Per our discussion, Dy₁.₉₇Tb₀.₀₃O₃ has an ML-estimated longitudinal acoustic velocity of 5.5 km/s.